Approximate values from a learned model for materials that may not exist (not calculations)

Calculations on a pair of As_Sb and Sb_As antisite defects in chalcopyrite-ordered Ga₂SbAs (charge: 0) with ML-r2SCAN+rVV10 yield an antisite pair formation energy (nearby sites) of 0.03 eV.
With ML-r2SCAN, we obtain for a pair of In_Pd and Pd_In antisite defects in Pd₅In₃ (No. 55) (charge: 0) an antisite pair formation energy (nearby sites) of 1.14 eV.
Calculations on I and Te on each other's sites in SnTeI4O4 (Pmc21) (charge: 0) with ML-r2SCAN yield an antisite pair formation energy (nearby sites) of 2.34 eV.
Calculations on a pair of Nb_Li and Li_Nb antisite defects in Li₂Nb₃O₃ (No. 10) (charge: 0) with ML-r2SCAN yield an antisite pair formation energy (nearby sites) of 2.67 eV.
Calculations on a pair of Ti_Sn and Sn_Ti antisite defects in Sn₇TiO₁₆ (No. 71) (charge: 0) with ML-r2SCAN yield an antisite pair formation energy (nearby sites) of -0.18 eV.
With ML-r2SCAN, we obtain for a pair of Zn_Ti and Ti_Zn antisite defects in Zn₃TiO₅ (No. 31) (charge: 0) an antisite pair formation energy (nearby sites) of 0.61 eV.
With ML-r2SCAN+rVV10, we obtain for Sb and Ga on each other's sites in Al4Ga2Ni3Sb9 (P6/mmm) (charge: 0) an antisite pair formation energy (nearby sites) of 0.77 eV.
Calculations on O and Tl on each other's sites in K3Tl(SO4)2 (P-3m1) (charge: 0) with ML-r2SCAN yield an antisite pair formation energy (nearby sites) of 3.33 eV.
With ML-r2SCAN+rVV10, we obtain for a pair of Sn_Bi and Bi_Sn antisite defects in Bi₂SnS₂ (No. 12) (charge: 0) an antisite pair formation energy (nearby sites) of 0.35 eV.
With ML-r2SCAN, we obtain for a pair of B_Si and Si_B antisite defects in Yb₃Si₉B₃₆C (No. 160) (charge: 0) an antisite pair formation energy (nearby sites) of 1.32 eV.
Calculations on a pair of In_Y and Y_In antisite defects in YAg₃In₂ (No. 164) (charge: 0) with ML-r2SCAN yield an antisite pair formation energy (nearby sites) of 0.94 eV.
With ML-r2SCAN, we obtain for a pair of Y_K and K_Y antisite defects in KYSi (No. 62) (charge: 0) an antisite pair formation energy (nearby sites) of 1.19 eV.
With ML-r2SCAN, we obtain for Pt and Ti on each other's sites in Ti5PdPt4 (P4/mmm) (charge: 0) an antisite pair formation energy (nearby sites) of 1.21 eV.
Calculations on a pair of P_Sb and Sb_P antisite defects in In₂SbP (No. 115) (charge: 0) with ML-r2SCAN+rVV10 yield an antisite pair formation energy (nearby sites) of -0.18 eV.
With ML-r2SCAN, we obtain for the Ba–V exchange defect in barium metavanadate (No. 148) (charge: 0) an antisite pair formation energy (nearby sites) of 5.50 eV.
Calculations on As and Ge on each other's sites in Y6Ge3AsS2 (C2/m) (charge: 0) with ML-r2SCAN yield an antisite pair formation energy (nearby sites) of 0.04 eV.
Calculations on a pair of Pb_Sb and Sb_Pb antisite defects in PbSb (No. 63) (charge: 0) with ML-r2SCAN yield an antisite pair formation energy (nearby sites) of 0.50 eV.
Calculations on a pair of Ni_Sn and Sn_Ni antisite defects in Ba₂Al₂ZnNi₆Sn₃ (No. 59) (charge: 0) with ML-r2SCAN yield an antisite pair formation energy (nearby sites) of 1.66 eV.
Calculations on a pair of Mg_Be and Be_Mg antisite defects in MgBeS₂ (No. 115) (charge: 0) with ML-r2SCAN yield an antisite pair formation energy (nearby sites) of -0.22 eV.
With ML-r2SCAN+U, we obtain for Ge and Sr on each other's sites in SrGe2O5 (Cmce) (charge: 0) an antisite pair formation energy (nearby sites) of 5.51 eV.
With ML-r2SCAN+rVV10, we obtain for a pair of Si_S and S_Si antisite defects in CaY₂Si₄S₁₂ (No. 148) (charge: 0) an antisite pair formation energy (nearby sites) of 4.89 eV.
With ML-r2SCAN+U, we obtain for a pair of Co_Zn and Zn_Co antisite defects in CoZnO₂ (No. 166) (charge: 0) an antisite pair formation energy (nearby sites) of 0.19 eV.
Calculations on a pair of Al_Lu and Lu_Al antisite defects in lutetium aluminum garnet (Lu₃Al₅O₁₂) (charge: 0) with ML-r2SCAN yield an antisite pair formation energy (nearby sites) of 3.35 eV.
With ML-r2SCAN, we obtain for a pair of B_Ta and Ta_B antisite defects in ditantalum boride (No. 140) (charge: 0) an antisite pair formation energy (nearby sites) of 8.87 eV.
Calculations on a pair of Al_In and In_Al antisite defects in AlInSbAs (No. 150) (charge: 0) with ML-r2SCAN yield an antisite pair formation energy (nearby sites) of -0.01 eV.
With ML-r2SCAN, we obtain for a pair of Ga_Sr and Sr_Ga antisite defects in Sr₅Ga₂N₄ (No. 64) (charge: 0) an antisite pair formation energy (nearby sites) of 3.37 eV.
With ML-r2SCAN, we obtain for a pair of Ge_Y and Y_Ge antisite defects in Y₆Ge₃BiRu₃Pb₄ (No. 59) (charge: 0) an antisite pair formation energy (nearby sites) of 2.91 eV.
Calculations on B and Co on each other's sites in CoMnB2O5 (R-3) (charge: 0) with ML-r2SCAN+U yield an antisite pair formation energy (nearby sites) of 3.71 eV.
With ML-r2SCAN, we obtain for Ga and Zn on each other's sites in ZnGa8O13 (Pbcn) (charge: 0) an antisite pair formation energy (nearby sites) of 0.11 eV.
With ML-r2SCAN, we obtain for Zr and Sc on each other's sites in Sc2Zr3N4 (P-3m1) (charge: 0) an antisite pair formation energy (nearby sites) of -0.23 eV.
With ML-r2SCAN, we obtain for a pair of Pb_Na and Na_Pb antisite defects in Na₄Mg₄Pb₃ (No. 198) (charge: 0) an antisite pair formation energy (nearby sites) of 1.17 eV.
Calculations on a pair of Sn_Pd and Pd_Sn antisite defects in Ga₂Sn₂PdAu (No. 164) (charge: 0) with ML-r2SCAN yield an antisite pair formation energy (nearby sites) of 1.12 eV.